Source of all values: a machine-learned model estimating the named method's output, not calculations or measurements. Some random noise has been added.

In the case of a monovacancy with one In and two Al substituted in its first shell in diamond cubic Si (Fd-3m), the cluster binding energy (isolated neutral vacancy and dopants minus the neutral cluster) from ML-HSE is 4.3 eV.
[ML-r²SCAN] The segregation energy (minimum dopant energy over interface sites minus its energy within the semiconductor) for the tantalum digermanide/germanium(111) heterointerface hosting the In_Ge substitutional defect (remark: an idealized interface) is about -1.2 eV.
We report the ML-HSE Eb (neutral defects, positive means attraction) for Cl on S's site next to Mg on Mo's site in 2H-MoS2 (P63/mmc) as 1.9 eV.
The ML-HSE result for the incremental binding energy (separate cluster and interstitial minus the combined complex, all neutral) of S at an interstitial site bound to the PV complex in diamond cubic Si (Fd-3m) is 4.92 eV.
At the ML-r²SCAN level, the bulk-to-interface segregation energy for substitutional C on the Si site placed at the titanium carbide-on-silicon(111) interface (remark: an idealized interface) is -1.2 eV.
Turning to the Ti interstitial sitting between the ytterbium film and the silicon(001) surface (remark: an idealized interface), the ML-r²SCAN interfacial segregation energy amounts to -0.6 eV.
If ML-HSE is used for a defect pair of the iron interstitial and the iron interstitial in quartz (SiO2) (P3221), the resulting E_b (energy cost of separating the pair) for neutral pair from neutral constituents is 1.1 eV.
Modelling Mn at an interstitial site at an interface site in the niobium-germanium/germanium(110) stack (remark: an idealized interface) with ML-r²SCAN, one finds that the minimum segregation energy (interface minus semiconductor interior, at the most favourable site) is -3.2 eV.
Result for the rhenium(0001)/Hf-terminated strontium hafnate (010) interface with O at a coverage of 2/3 ML (remark: not checked against measurements), ML-r²SCAN level, relaxed work of separation: 0.9 J/m2.
Next is the complex formed by a Ti monovacancy and a Pt atom occupying a Ti lattice site (V(Ti)–Pt(Ti)) in tetragonal strontium titanate, where ML-HSE puts the Eb (> 0 is attractive) for neutral pair from neutral constituents at 0.4 eV.
